Approximate values from a learned model (not simulated directly)

Calculations on a Zn substitutional on Cu in Cs7KCu24Te14Se2 (space group P2_1, No. 4) with ML-r2SCAN with HSE06 band edges (remark: further charges may be stable) yield a (+/0) donor level above the valence band of 0.83 eV.
Calculations on Si on N's site in Nb3N5 (space group C2/c) with ML-r2SCAN with HSE06 band edges (remark: further charges may be stable) yield a (+/0) donor level above the valence band of 1.88 eV.
With ML-r2SCAN with HSE06 band edges, we obtain for interstitial Ag in AgFeO2 (space group Pna2_1, No. 33) (remark: further charges may be stable) a (+/0) donor level above the valence band of 1.98 eV.
With ML-r2SCAN with HSE06 band edges, we obtain for a Mn vacancy in C32H28MnO10 (space group P-1, No. 2) (remark: further charges may be stable) a (+/0) donor level above the valence band of 0.50 eV.